Machine-learning estimates, not calculations

At the estimated r2SCAN+rVV10 level, pyrite-type PtAs2 (100) with a tetragonal KN3 (001) overlayer shows a work of separation (WoS) of 0.62 J m-2.
At the estimated r2SCAN+rVV10 level, cubic YN (100) with an orthorhombic InSbS3 (001) overlayer shows a work of separation (WoS) of 0.72 J m-2.